Learned estimates of DFT results

We ran ML-r2SCAN + SOC on tetragonal Zn3P2 (P42/nmc, no. 137) and found that its VB spin splitting is 0.00 meV.
When orthorhombic InMg2PN4 (Pmn21, no. 31) is calculated with ML-r2SCAN + SOC, the VB spin splitting is 0.04 meV.
We ran ML-r2SCAN + SOC on trigonal Al3Ga11Zn6Ge6N26 (P3, no. 143) and found that its VB spin splitting is 0.02 meV.
We ran ML-r2SCAN + SOC on tetragonal Ga2AuNaTe4 (I-4, no. 82) and found that its VB spin splitting is 19.98 meV.
When CsRb4SnP3 (C2/m) is calculated with ML-r2SCAN + SOC, the VB spin splitting is 0.00 meV.
We ran ML-r2SCAN + SOC on monoclinic Rb3Bi2P3O12 (C2/c, no. 15) and found that its VB spin splitting is 0.00 meV.
We ran ML-r2SCAN + SOC on monoclinic C4H17N2O12P3Cd2 (Pc, no. 7) and found that its VB spin splitting is 0.02 meV.
We ran ML-r2SCAN + SOC on triclinic C9H8F7NSi (P-1, no. 2) and found that its VB spin splitting is 0.00 meV.
We ran ML-r2SCAN + SOC on Ni3B7O13Br (P-1) and found that its VB spin splitting is 0.00 meV.
We ran ML-r2SCAN + SOC on monoclinic In2Mg2TlBr7 (C2/m, no. 12) and found that its VB spin splitting is 0.00 meV.
We ran ML-r2SCAN + SOC on orthorhombic AuPBrF3 (Pnma, no. 62) and found that its VB spin splitting is 0.00 meV.
We ran ML-r2SCAN + SOC on orthorhombic In4CaTe7 (Pmmn, no. 59) and found that its VB spin splitting is 0.00 meV.